Machine-learning estimates, not calculations

When Cd on Hf's site next to Ni on Hf's site in ferroelectric orthorhombic HfO2 is calculated with ML-HSE06 (remark: shallow levels aren't counted), the energy of the -4/-5 transition above the valence band top is 5.3 eV.